Estimated by a model fitted to DFT

Calculations on hexagonal TaSi2(0001) with a hexagonal YCu5(0001) overlayer with ML-r2SCAN+rVV10 yield a work of separation of 4.37 J/m².